Properties predicted by machine learning for known or invented materials (not first-principles results)

## R-3m Sr3V2O8(0001) contacted by P-3m1 PtSe2(0001)
ML-r²SCAN+rVV10 with HSE06 band edges results
remark: this method failed a lab check
electron injection barrier: 4.07 eV

## Fd-3m La2Zr2O7(110) contacted by Im-3m Nb(100)
ML-r²SCAN+rVV10 with HSE06 band edges results
remark: this method failed a lab check
electron injection barrier: 1.33 eV

## Pm-3m ScPt3(110) on Pmn21 AgCd2GaS4(100)
ML-r²SCAN+rVV10 with HSE06 band edges results
remark: this method failed a lab check
electron injection barrier: 0.69 eV

## Pnma CaH2(001) contacted by Pbcn W2C(101)
ML-r²SCAN+rVV10 with HSE06 band edges results
remark: this method failed a lab check
electron injection barrier: 1.06 eV

## 4H SiC(0001)A contacted by P4/nmm ZrS(001)
ML-r²SCAN+rVV10 with HSE06 band edges results
remark: this method failed a lab check
electron injection barrier: 1.34 eV

## F-43m BeS(110) contacted by Fm-3m Co2FeAl(110)
ML-r²SCAN+rVV10 with HSE06 band edges results
remark: this method failed a lab check
electron injection barrier: 1.47 eV

## R-3m YOF(0001) contacted by Pm-3m SrMg(111)
ML-r²SCAN+rVV10 with HSE06 band edges results
remark: this method failed a lab check
electron injection barrier: 1.04 eV

## Fm-3m MgO(100) contacted by Pm-3m ScAl3(110)
ML-r²SCAN+rVV10 with HSE06 band edges results
remark: this method failed a lab check
electron injection barrier: 2.25 eV

## I-42d ZnSnSb2(100) contacted by P213 CoSi(100)
ML-r²SCAN+rVV10 with HSE06 band edges results
remark: this method failed a lab check
electron injection barrier: 0.39 eV

## F-43m GaSb(100) contacted by P-6m2 MoP(10-11)
ML-r²SCAN+rVV10 with HSE06 band edges results
remark: this method failed a lab check
electron injection barrier: 0.53 eV

## Pm-3m Rb3AuO(100) contacted by P4/mmm TiAl(101)
ML-r²SCAN+rVV10 with HSE06 band edges results
remark: this method failed a lab check
electron injection barrier: -0.06 eV

## Pm-3m TmAu(110) on F-43m InAs(110)
ML-r²SCAN+rVV10 with HSE06 band edges results
remark: this method failed a lab check; 4f levels left out
electron injection barrier: -0.47 eV

## I-42d AgAlSe2(101) contacted by P63/mmc Ti(10-11)
ML-r²SCAN+rVV10 with HSE06 band edges results
remark: this method failed a lab check
electron injection barrier: 0.53 eV

## P21/c TaON(100) contacted by Fm-3m HfN(100)
ML-r²SCAN+rVV10 with HSE06 band edges results
remark: this method failed a lab check
electron injection barrier: 0.38 eV

## P3221 SiO2(01-11) contacted by Fm-3m NbN(100)
ML-r²SCAN+rVV10 with HSE06 band edges results
remark: this method failed a lab check
electron injection barrier: 3.04 eV

## Cmcm Ca3VN3(010) contacted by C2/m NbSb2(10-1)
ML-r²SCAN+rVV10 with HSE06 band edges results
remark: this method failed a lab check
electron injection barrier: 1.31 eV

## P63/m Ca5P3O12F(0001) contacted by P6/mmm TaB2(0001)
ML-r²SCAN+rVV10 with HSE06 band edges results
remark: this method failed a lab check
electron injection barrier: 3.25 eV

## I-42d CuBSe2(101) contacted by P4/mmm CuAu(001)
ML-r²SCAN+rVV10 with HSE06 band edges results
remark: this method failed a lab check
electron injection barrier: 1.57 eV

## Pnma CaSc2O4(001) contacted by Cmcm YSi(010)
ML-r²SCAN+rVV10 with HSE06 band edges results
remark: this method failed a lab check
electron injection barrier: 0.78 eV

## P-3m1 CaZn2P2(0001) contacted by P63/mmc ZrNi3(10-10)
ML-r²SCAN+rVV10 with HSE06 band edges results
remark: this method failed a lab check
electron injection barrier: 0.81 eV

## P63/mmc BN(0001) contacted by P21/m HfTe3(001)
ML-r²SCAN+rVV10 with HSE06 band edges results
remark: this method failed a lab check
electron injection barrier: 3.75 eV

## Fd-3m MgRh2O4(100) contacted by P63/mmc Zn(0001)
ML-r²SCAN+rVV10 with HSE06 band edges results
remark: this method failed a lab check
electron injection barrier: 1.72 eV

## I41/amd YSi2(001) on Pca21 HfO2(100)
ML-r²SCAN+rVV10 with HSE06 band edges results
remark: this method failed a lab check
electron injection barrier: 1.58 eV

## Fm-3m CeO2(110) contacted by Fm-3m Pt(110)
ML-r²SCAN+rVV10 with HSE06 band edges results
remark: this method failed a lab check
electron injection barrier: 0.79 eV

## Fm-3m CdF2(110) contacted by Im-3m Ta(110)
ML-r²SCAN+rVV10 with HSE06 band edges results
remark: this method failed a lab check
electron injection barrier: 0.04 eV

## P21/c TaON(11-1) contacted by P63/mmc Ru(10-10)
ML-r²SCAN+rVV10 with HSE06 band edges results
remark: this method failed a lab check
electron injection barrier: 0.74 eV

## Pnma NiGe(101) on F-43m BeSe(110)
ML-r²SCAN+rVV10 with HSE06 band edges results
remark: this method failed a lab check
electron injection barrier: 1.69 eV

## R-3m CaGa2As2(11-20) contacted by P63/mmc Ru(0001)
ML-r²SCAN+rVV10 with HSE06 band edges results
remark: this method failed a lab check
electron injection barrier: 0.64 eV

## I41/amd ZrSiO4(100) contacted by Pm-3m LaZn(110)
ML-r²SCAN+rVV10 with HSE06 band edges results
remark: this method failed a lab check
electron injection barrier: 1.28 eV

## Cmc21 Si2N2O(100) contacted by I4/mmm WSi2(001)
ML-r²SCAN+rVV10 with HSE06 band edges results
remark: this method failed a lab check
electron injection barrier: 3.82 eV

## P4/nmm PrOBr(001) contacted by Pm-3m HfRu(100)
ML-r²SCAN+rVV10 with HSE06 band edges results
remark: this method failed a lab check; 4f levels left out
electron injection barrier: 1.35 eV

## P63/mmc MgMoN2(10-12) contacted by Pmmn RuB2(110)
ML-r²SCAN+rVV10 with HSE06 band edges results
remark: this method failed a lab check
electron injection barrier: 1.12 eV